Task: estimate the ML-HSE06 hybrid DFT result for SnCaN2 (R-3m).
Answer: predicted band gap E_g 2.97 eV

Q: What does ML-r2SCAN+rVV10 give for hexagonal WS2(0001) grown on cubic PbSe(100) (remark: this method failed a lab check)?
A: The interfacial work of separation is 0.36 J/m².

Task: estimate the ML-r2SCAN+rVV10 result for a SnAs2N4(110) slab (Pna21).
Answer: IP 5.21 eV

Q: What does ML-r2SCAN meta-GGA give for K-doped hcp-Co at 500 K?
A: The grain boundary segregation free energy is -1.76 eV.

Task: estimate the ML-HSE06 hybrid DFT result for NbIBrCl2 (Immm).
Answer: predicted band gap E_g 1.90 eV

Q: What does ML-r2SCAN meta-GGA give for Al8MgHf8Ge7 (Cmcm)?
A: The G is 80 GPa.

Task: estimate the ML-r2SCAN meta-GGA result for CoHgNaF6 (P-31c).
Answer: hole effective mass m_h* 15.8 mₑ

Q: What does ML-r2SCAN+U give for Bi2BaO4 (I41/amd)?
A: The average electron effective mass is 0.86 mₑ.